# Output of a DFT surrogate for possibly hypothetical materials (not first-principles results)

With ML-r²SCAN+rVV10, we obtain for SbP2F5 [Immm] (remark: without LO-TO splitting) an ω_max(Γ) of 839 cm^-1.
Calculations on the (150) face of orthorhombic La(SiN2)F [Cmcm, #63] (from the bulk band edges) with ML-HSE06 yield a VBM depth below vacuum of 5.37 eV.
Calculations on cubic SrLa2O4 [Fd-3m, #227] with ML-r²SCAN yield a clamped-ion dielectric permittivity ε(∞) of 3.65.
With ML-RPBE, we obtain for the (221) face of cubic NiRh3 [Pm-3m, #221] a RPBE adsorption energy of OH of 0.21 eV.